- Si₀.₆₆Al₀.₂₆Sc₀.₀₈O₁.₈₃ glass: ML-r²SCAN (remark: a learned potential made the glass) formation energy -3.01 eV/atom
- Al₀.₆₃Y₀.₂₁Si₀.₁₆O₁.₅₈ glass: ML-r²SCAN (remark: a learned potential made the glass) formation energy -3.25 eV/atom
- scandium silicon lanthanum titanium oxynitride glass (Si/(Sc+Si+La+Ti) = 0.26, La/(Sc+Si+La+Ti) = 0.24, Ti/(Sc+Si+La+Ti) = 0.05, N/(N+O) = 0.14): ML-r²SCAN (remark: a learned potential made the glass) formation energy -3.17 eV/atom
- Al₀.₂₆Te₀.₇₄ glass: ML-r2SCAN+D3 (remark: a learned potential made the glass) formation energy -0.19 eV/atom
- As₀.₄₅Sb₀.₁₅Te₀.₄ glass: ML-r2SCAN+D3 (remark: a learned potential made the glass) formation energy 0.09 eV/atom
- Ge₀.₂₈As₀.₁₈Se₀.₃₅S₀.₁₉ glass: ML-r2SCAN+D3 (remark: a learned potential made the glass) formation energy -0.13 eV/atom
- amorphous Ta40Y33Si27 oxynitride with 40% N: ML-r²SCAN (remark: a learned potential made the glass) formation energy -2.41 eV/atom
- As₀.₁₇Sb₀.₀₈Te₀.₄₂S₀.₃₃ glass: ML-r2SCAN+D3 (remark: a learned potential made the glass) formation energy 0.01 eV/atom